Task: estimate the ML-DFT-r2SCAN result for melt-quenched amorphous Al0.55Si0.23Y0.22O0.876N0.493 (remark: a learned potential made the glass).
Answer: form. energy -2.50 eV per atom

Q: What does ML-DFT-r2SCAN give for melt-quenched amorphous 67.8TiO2-13Y2O3-19.2SiO2 (mol%) (remark: a learned potential made the glass)?
A: The form. energy is -3.11 eV per atom.

Task: estimate the ML-DFT-r2SCAN result for melt-quenched amorphous 56.7SrO-25.6SiO2-11.1Al2O3-6.7TiO2 (mol%) (remark: a learned potential made the glass).
Answer: form. energy -3.21 eV per atom

Q: What does ML-r²SCAN+D3 give for melt-quenched amorphous Sb31S69 (remark: a learned potential made the glass)?
A: The form. energy is -0.12 eV per atom.